Estimates from a network trained on simulations for materials that may not exist:

ML-r²SCAN+rVV10 shifted to the HSE06 gap run on Eu2GeI6 in P-31m finished: efficiency of an ideal solar cell 0.5 μm thick by direct absorption = 3.8 %
ML-r2SCAN meta-GGA run on Ti8C3NS4 in R-3m finished: cohesive energy = 6.32 eV/atom
ML-r2SCAN meta-GGA run on NdAl3GaAg2 in R-3m finished: daylight through a 10 nm film = 17.1 %
ML-r2SCAN meta-GGA run on HfTlGeAuO7 in P2/m, at 300 K finished: lattice thermal diffusivity = 2.53 mm²/s